{"formula": "BaCu(SeO3)2", "sg": "Pmn21", "xc": "ML-r2SCAN", "estimated gap slope with log volume [eV]": 0.48}
{"formula": "trigonal SrBe4O5", "sg": "P3m1", "xc": "ML-r2SCAN", "estimated gap slope with log volume [eV]": -5.08}
{"formula": "triclinic C22H24I2O6S", "sg": "P1", "xc": "ML-r²SCAN+rVV10", "estimated gap slope with log volume [eV]": 0.74}
{"formula": "triclinic Sr2MgCoTeS2O9", "sg": "P-1", "xc": "ML-r2SCAN", "estimated gap slope with log volume [eV]": 0.40}
{"formula": "Rb3Pd2Cl9", "sg": "P63/mmc", "xc": "ML-r²SCAN+U+rVV10", "estimated gap slope with log volume [eV]": 2.02}
{"formula": "cubic CsRbNi2Cr3O12", "sg": "P2_13", "xc": "ML-r²SCAN+U", "estimated gap slope with log volume [eV]": 1.35}
{"formula": "monoclinic Au(C8H6ON4S)(PF6)", "sg": "Cm", "xc": "ML-r²SCAN+rVV10", "estimated gap slope with log volume [eV]": 1.44}
{"formula": "Ba3Na3Y2ScS9", "sg": "P-1", "xc": "ML-r²SCAN+rVV10", "estimated gap slope with log volume [eV]": 1.87}